Predictions of a model fitted to DFT for materials that may not exist

* CsNdIr4Si4 in P4/nmm: ML-r2SCAN meta-GGA formation energy -0.85 eV per atom